Surrogate-model predictions

orthorhombic Nb2B3(010) deposited on orthorhombic ScSi(111) by estimated r²SCAN+rVV10 → interface separation energy 3.26 J m⁻²
rock salt-structured NbN(001) covered by Ir(111) by estimated r²SCAN+rVV10 (remark: this method has passed no lab check, and failed one on pairs that react) → work of interfacial separation per unit area 3.76 J m⁻²